Estimates from a network trained on simulations for materials that may not exist (not first-principles results):

| formula | space group | case | functional | migration energy ΔE_m [eV] |
|---|---|---|---|---|
| SrO | Fm-3m | Sr migration by the vacancy mechanism, charge: 2, path: the easiest | ML-r2SCAN on a learned potential's paths | 1.79 |
| BaRh2O6 | P-31m | V_Ba migration, ion charge: 2, path: the easiest | ML-r2SCAN on a learned potential's paths | 1.88 |
| Be3Te5 | P42/nnm | migration of the tellurium interstitial, ion charge: 2, path: the easiest | ML-r2SCAN on a learned potential's paths | 0.20 |
| Hf12MnCu5 | Immm | V_Hf migration, path: the easiest | ML-r2SCAN on a learned potential's paths | 0.95 |
| Cs2Rb2YBiO5 | P-1 | V_O migration, ion charge: -2, path: the easiest | ML-HSE06 on a learned potential's paths | 0.57 |
| Y2Ge2O7 (yttrium pyrogermanate) | C2/m | V_Y migration, ion charge: 3, path: the easiest | ML-HSE06 on a learned potential's paths | 1.52 |
| Ti2ZnC | P63/mmc | V_Ti migration, path: the easiest | ML-r2SCAN on a learned potential's paths | 2.18 |
| Sc2Sn2O5 | Pcca | V_O migration, ion charge: -2, path: the easiest | ML-HSE06 on a learned potential's paths | 0.69 |
| Na4P2S6 | C2/m | Na migration by the vacancy mechanism, charge: 1, path: the easiest | ML-HSE06 on a learned potential's paths | 0.45 |
| SrCa4La | P4/mmm | V_La migration, path: the easiest | ML-r2SCAN on a learned potential's paths | 0.78 |
| ilmenite-type MnMgO3 | - | V_Mn migration, ion charge: 2, path: the easiest | ML-HSE06 on a learned potential's paths | 2.52 |
| BaNi2Fe(PO4)3 | Imma | V_Ba migration, ion charge: 2, path: the easiest | ML-HSE06 on a learned potential's paths | 1.60 |
| PtSi64 | R-3m | Pt migration by the vacancy mechanism, path: the easiest | ML-HSE06 on a learned potential's paths | 2.32 |
| NbNi2 | P6222 | V_Ni migration, path: the easiest | ML-r2SCAN on a learned potential's paths | 0.95 |
| BeCP2 | I-42d | V_C migration, path: the easiest | ML-r2SCAN on a learned potential's paths | 3.28 |
| Cd2TiO4 | P4322 | migration of the cadmium interstitial, ion charge: 2, path: the easiest | ML-r2SCAN on a learned potential's paths | 0.04 |